# Learned estimates of DFT results for known or invented materials

Q: What does ML-r²SCAN+rVV10 give for Im3̄m Li(110) on top of P6₃/mmc La(0001), fit 2?
A: The contact potential difference is -0.15 eV.

Task: estimate the ML-r²SCAN+rVV10 result for Pm3̄m LuPd(110) on top of Im3̄m Ra(110), fit 4.
Answer: contact potential difference 1.19 eV